{"formula": "MnF2 (100)/CdF2 (111) stack", "xc": "ML-r²SCAN+rVV10", "remark": "this method failed a lab check", "work of separation per unit area [J m-2]": 1.02}
{"formula": "ZrB12 (100)/CaMoO4 (101) stack", "xc": "ML-r²SCAN+rVV10", "remark": "this method failed a lab check", "work of separation per unit area [J m-2]": 1.20}
{"formula": "Pm-3m YbPd(110) on I4/mmm TiAl3(001)", "xc": "ML-r²SCAN+rVV10", "remark": "this method failed a lab check", "work of separation per unit area [J m-2]": 2.65}
{"formula": "P4/nmm BiOCl(001) on P63/mmc Ru(10-10)", "xc": "ML-r²SCAN+rVV10", "remark": "this method failed a lab check", "work of separation per unit area [J m-2]": 0.96}